Machine-learning estimates, not calculations

formula  system  theory  migration barrier [eV]
polar orthorhombic hafnia  interstitial Re diffusion, q = +3  surrogate r²SCAN  2.94